Calculated results with some random noise added

approximate HSE06 run on monoclinic HfO2, defect pair of a Si dopant on a Hf site and a Ta dopant on a Hf site finished: binding energy of the complex ((Si_Hf-Ta_Hf)′ formed from Si_Hf′ + Ta_Hf^×, energy cost of separating the pair) = 0.11 eV
approximate HSE06 run on AlN, defect pair of a Hf dopant on an Al site and an O dopant on a N site finished: binding energy of the complex (neutral pair from neutral constituents, energy cost of separating the pair) = 1.6 eV
approximate HSE06 run on α-SnO (#129), defect pair of a Ga dopant on a Sn site and an O monovacancy finished: transition level ε(1+/1-) measured down from the CBM = 0.25 eV
approximate HSE06 run on Si, defect pair of substitutional Al and substitutional N (remark: at or just beyond a band edge in HSE06) finished: transition level ε(1-/2-) measured from the VBM = 1.18 eV
approximate HSE06 run on alpha-BeO, defect pair of a Be monovacancy and an interstitial H atom finished: transition level ε(1-/3-) measured from the VBM = 8.12 eV
approximate HSE06 run on ordered Hf0.5Zr0.5O2 (#7), defect pair of a Sr dopant on a Hf site and an Y dopant on a Hf site, ordered alloy structure (remark: the host may rearrange around Sr_Hf–Y_Hf(+1)) finished: transition level ε(1+/0) measured from the VBM = 0.57 eV
approximate HSE06 run on C (Fd-3m), Mg on C's site next to Mg on C's site (remark: Mg_C–Mg_C(+2) is lower with its parts further apart; Mg_C–Mg_C(+2) may not be converged; a lower state of Mg_C–Mg_C(+2) may be missing) finished: transition level ε(2+/2-) measured down from the CBM = 4.05 eV
approximate HSE06 run on β-Ga2O3, defect pair of a Fe dopant on a Ga site and a Li dopant on a Ga site finished: transition level ε(2+/1+) measured down from the CBM = 3.78 eV
approximate HSE06 run on anatase TiO2 (#141), defect pair of a F dopant on an O site and a Ti monovacancy (remark: the host may rearrange around F_O–v_Ti(+2); the host may rearrange around v_Ti(0)) finished: binding energy of the complex ((F_O-V_Ti)^•• formed from F_O^• + V_Ti^× + h⁺, energy cost of separating the pair) = 1 eV
approximate HSE06 run on alpha-quartz SiO2 (P3221), Ga on Si's site next to N on O's site finished: binding energy of the complex (Fermi level at the conduction band minimum, energy cost of separating the pair) = -1.66 eV
approximate HSE06 run on GaN, As dopant on a N site finished: transition level ε(1+/0) measured from the VBM = 0.28 eV
approximate HSE06 run on Y3Al5O12 (Ia-3d), Ge migration by the interstitial mechanism, garnet, charge +2 finished: barrier to migration in the [1 1 -1] direction = 0.8 eV
approximate HSE06 run on ZnSe, defect pair of an In dopant on a Zn site and a Se monovacancy finished: binding energy of the complex (Fermi level in the middle of the gap, energy cost of separating the pair) = 0.67 eV
approximate r2SCAN run on Ni, diffusion of Ni-site Re via Ni vacancies finished: migration energy (E_m) for three-dimensional transport = 1.32 eV
approximate HSE06 run on c-In2O3, defect pair of a F dopant on an O site and a Ge dopant on an In site finished: binding energy of the complex (Fermi level at the conduction band minimum, energy cost of separating the pair) = -0.15 eV
approximate r2SCAN run on rutile SnO2, interstitial Mo (Mo_i) diffusion, q = +3, unpaired electrons: 3 (remark: At the lowest form or the saddle a carrier is only weakly bound, and spreads over much of the supercell; If the spin changes on the way, to 1 unpaired electrons, the barrier in r2SCAN could be as low as 1.38 eV; If the spin changes on the way, to 1 unpaired electrons, the barrier in HSE06 could be as low as 1.51 eV) finished: barrier to migration in the [1 0 0] direction = 1.64 eV
approximate HSE06 run on 4H-SiC, defect pair of a Cl dopant on a C site and an interstitial O atom finished: binding energy of the complex (Fermi level at the valence band maximum, energy cost of separating the pair) = -0.13 eV
approximate r2SCAN run on Ir, diffusion of Ir-site Ta via Ir vacancies finished: migration energy (E_m) for three-dimensional transport = 2.19 eV
approximate HSE06 run on InGaZnO4 (#10), defect pair of an Al dopant on a Zn site and an In monovacancy, ordered alloy structure (remark: Al_Zn–v_In can rearrange into a lower defect) finished: binding energy of the complex (Fermi level in the middle of the gap, energy cost of separating the pair) = 1.09 eV
approximate HSE06 run on fluorite CaF2, defect pair of a La dopant on a Ca site and a La dopant on a Ca site (remark: the host may rearrange around La_Ca–La_Ca(-1); the host may rearrange around La_Ca–La_Ca(-2)) finished: transition level ε(1-/2-) measured from the VBM = 9.21 eV
approximate HSE06 run on CdTe, defect pair of an Ag dopant on a Cd site and a P dopant on a Te site finished: transition level ε(1-/2-) measured down from the CBM = 0.43 eV
approximate HSE06 run on InP, defect pair of antisite P on the In sublattice and antisite P on the In sublattice finished: binding energy of the complex ((P_In-P_In)′′ formed from P_In^× + P_In^× + 2 e⁻, energy cost of separating the pair) = 0.75 eV
approximate HSE06 run on orthorhombic Si2N2O, interstitial Ga (Ga_i) diffusion, q = +1 finished: barrier to migration in the [0 0 1] direction = 0.84 eV
approximate r2SCAN run on BN (P63/mmc), La migration by the interstitial mechanism, hexagonal, charge +3 finished: 2D migration barrier in the (0 0 1) plane = 0.46 eV
approximate HSE06 run on corundum (Al2O3), defect pair of a La dopant on an Al site and an O monovacancy finished: binding energy of the complex ((La_Al-V_O)^× formed from La_Al^× + V_O^×, energy cost of separating the pair) = 1.18 eV
approximate r2SCAN run on Ag, diffusion of Ag-site Zn via Ag vacancies finished: migration energy (E_m) for three-dimensional transport = 0.76 eV
approximate HSE06 run on MgO, Ti dopant on a Mg site finished: transition level ε(1+/0) measured from the VBM = 4.73 eV
approximate HSE06 run on GaAs, defect pair of antisite As on the Ga sublattice and a Se dopant on an As site finished: binding energy of the complex (neutral pair from neutral constituents, energy cost of separating the pair) = 0.79 eV
approximate HSE06 run on beta-Si3N4 (P63/m), C on N's site next to interstitial O finished: binding energy of the complex ((C_N-O_i)^• formed from C_N^• + O_i^×, energy cost of separating the pair) = 1.79 eV
approximate HSE06 run on 2H-WS2 (#194), defect pair of a W monovacancy and an interstitial H atom finished: transition level ε(1-/2-) measured from the VBM = 1.18 eV
approximate HSE06 run on CuAu-I ordered In0.5Ga0.5As, defect pair of a Si dopant on a Ga site and an As monovacancy, ordered alloy structure finished: transition level ε(1+/0) measured from the VBM = 0.02 eV
approximate HSE06 run on m-ZrO2, defect pair of a Ge dopant on a Zr site and a Mg dopant on a Zr site (remark: the host may rearrange around Ge_Zr–Mg_Zr(0)) finished: binding energy of the complex (neutral pair from neutral constituents, energy cost of separating the pair) = 0.57 eV